Estimates from a network trained on simulations for known or invented materials (not simulated directly):

Within ML-DFT-r2SCAN, orthorhombic EuY(CO3)F2 in Pnma is found to have a Debye temperature of 376 K.